- GdPdGe2 (Cmcm): ML-PBEsol electrical resistivity at 300 K 33.0 μΩ·cm
- MnAu3In (P21/m): ML-r2SCAN compression modulus 117 GPa